formula & space group & theory & static dielectric constant \\
\hline
Bi$_{2}$Sb$_{4}$Te$_{9}$ & P2/c & ML-r2SCAN and r2SCAN+rVV10 & 85 \\